* Mn2FeZnN in P4/mmm: ML-r²SCAN resistivity at 300 K 47 μΩ cm
* ErSi on In2AsP(001): ML-r²SCAN interface energy -0.39 J/m²
* Hf3TiV8 in Cm: ML-r²SCAN shear modulus 18.9 GPa
* NaBa2AlO4 in P213: ML-r2SCAN+rVV10 estimated band gap 4.28 eV
* In in Ni at 600 K: ML-r²SCAN free energy of segregation to grain boundaries -0.74 eV
* interface of In0.1875Al0.125Ga0.6875As with In0.125Al0.5Ga0.375As0.625P0.375, (001) orientation, at the in-plane lattice constant of GaAs0.75P0.25: ML-HSE06 with spin–orbit coupling (remark: this method failed a lab check) hole barrier from the first layer into the second 0.47 eV
* C15 ZrW2(110) contact on orthorhombic Si2CN4(100): ML-r2SCAN+rVV10 with HSE06 band edges (remark: this method failed a lab check) electron barrier 2.74 eV
* K2B2S7 in C2/c, B vacancy defect: ML-r2SCAN+rVV10 with HSE06 band edges (remark: further charges may be stable) transition level above valence band (+1/0) 0.79 eV
* monolayer SnO on In(101): ML-r2SCAN+rVV10 with HSE06 band edges (remark: this method failed a lab check) electron barrier 1.57 eV
* AgCu4P2 in R-3m: ML-r²SCAN shear modulus 23.1 GPa
* Gd3SbAs2O12 in Pnma, at 300 K: ML-r²SCAN isotopically pure lattice thermal conductivity 4.0 W/(m K)
* AgMg(110) on top of Mo2B(101): ML-r2SCAN+rVV10 (remark: this method failed a lab check) work of separation 2.82 J/m²
* MgHg2Te3 in Cc, Li substitutional on Hg: ML-r2SCAN+rVV10 with HSE06 band edges (remark: further charges may be stable) transition level above valence band (0/-1) 0.01 eV
* In2Se5 in P21212: ML-r2SCANh static permittivity 13.4
* Rb2Cd2TeO6 in C2/m: ML-r²SCAN mean electron mass 0.38 electron masses
* Cu3Bi in P63/mmc: ML-r²SCAN mean linear thermal expansion at 300 K 21.7 ppm/K
* La2Zn5In3B2Au16 in P-3m1: ML-r²SCAN plasma frequency 4.41 eV
* LuYCu2NSi in C2/m: ML-r²SCAN bulk modulus 123 GPa
* Li3UBi2H2O9 in P-1: ML-r²SCAN static permittivity 16.2
* ZnGeAsP in Cc, Fe substitutional on Zn: ML-r2SCAN with HSE06 band edges (remark: further charges may be stable) transition level above valence band (+1/0) 0.12 eV
* β-Al0.75Ga1.25O3/β-Al1.25In0.25Ga0.5O3 on β-Al0.5In0.25Ga1.25O3(001): an ML model of a dielectric-dependent hybrid with spin–orbit coupling (remark: this method failed a lab check) hole barrier from the first layer into the second 0.18 eV
* a-SiO2-MgO-Al2O3 (molar ratio 50:36.4:13.6): ML-HSE06 (remark: a learned potential made the glass) estimated gap with tail states 5.40 eV
* Hf2TiTe2 in I4/mmm: ML-r²SCAN shear modulus 28.4 GPa
* Y6Ta3AlIn3 in Im-3m: ML-r²SCAN resistivity at 300 K 101 μΩ cm
* a-Se56Sn30Si14: ML-r²SCAN (remark: a learned potential made the glass) static dielectric constant 19.2
* (40-1)-oriented Ca2Ni6In surface in C2/m: ML-r²SCAN work function 3.49 eV
* (001)-oriented TbZnB5O10 surface in P21/c: ML-r²SCAN surface energy 0.96 J/m²
* Rb2AgIn2AlTe6 in P-1, temperature: 300: ML-r²SCAN mean lattice thermal conductivity with one isotope of each element at 300 K by the Boltzmann equation in r2SCAN 0.279 W/(m K)
* Cs2NbSCl5 in I4mm: ML-r2SCAN+rVV10 hole mass 2.58 m_e
* a-Hf0.61Sc0.25Ba0.08Y0.06O1.44N0.22: ML-r2SCAN+rVV10 (remark: a learned potential made the glass) density 7.63 g/cm³
* sulphur trioxide in R-3c, O vacancy defect: ML-DD-RSH-CAM (remark: further charges may be stable) transition level above valence band (0/-1) 4.17 eV
* Cs2AlReN4 in Pmn21: ML-DD-r2SCANH estimated band gap 3.78 eV